Estimates, from a fitted model

For each compound: ML-estimated melting point [K]; ML-estimated bulk modulus [gigapascals]; ML-estimated heat conductivity [W/mK]
ZnGeO3: 1595 200 7.2
AsF3: 299 9 1.3
CuCd: 1021 100 170
Al2H2SO7: 1013 67 3.7
HgTb3Br11: 791 21 0.46
LuKS2F16: 337 13 1.0
Sn2Sr: 1144 37 2.2
Gd0.92Nd0.08S1.01Se0.015: 2429 100 13
KNbN2: 1534 68 7.1
RbMnCoF5: 1151 58 1.8
GaHF2: 283 13 2.1
ZnV: 1527 130 35
Ca3Cr2O6: 2126 150 3.1
NiSb3: 947 90 21
CsSe2I5 [Pmna, No. 53]: 501 10 0.49
AsRh2: 1699 200 42
GaNa3Se3: 963 24 1.2
Ru13Se57: 883 34 3.3
AuLa2: 1234 47 6.9
RhSeBr7: 489 12 0.79
CdZn16Te13Se7: 1380 53 2.4
Cs2SBr6: 811 13 0.56
Sr2Mn [Fd-3m, No. 227]: 983 19 1.9
I3N: 306 8 1.1